Machine-learning estimates, not calculations

When the monazite NdPO4 (010)/tetragonal AgAuF4 (110) interface is calculated with estimated r2SCAN+rVV10, the ideal work of separation (W_sep) is 0.67 J m-2.
We ran estimated r2SCAN+rVV10 on the hexagonal Pd2Ge (10-10)/MoSi2-type TaNi2 (001) interface and found that its ideal work of separation (W_sep) is 3.73 J m-2.
We ran estimated r2SCAN+rVV10 on the orthorhombic CrB (021)/L12 HfIr3 (111) interface and found that its ideal work of separation (W_sep) is 6.25 J m-2.
When I4/mcm Mo5Si3(100) on P43212 Y2Ge2O7(001) is calculated with estimated r2SCAN+rVV10 (remark: this method failed a lab check: work of separation), the ideal work of separation (W_sep) is 1.55 J m-2.